Surrogate-model predictions

Crystal	Functional	Remark	Work of separation [J/m2]
BaAg5 (0001)/Ta5N6 (0001) interface	ML-estimated r²SCAN+rVV10	-	1.95
Ta3AlC2 (0001)/NdGaO3 (110) interface	ML-estimated r²SCAN+rVV10	this method failed a lab check: work of separation	2.59
MgH2 (100)/Rb2Te (110) interface	ML-estimated r²SCAN+rVV10	-	0.39
TlCl (100)/Bi2SiO5 (100) interface	ML-estimated r²SCAN+rVV10	-	0.33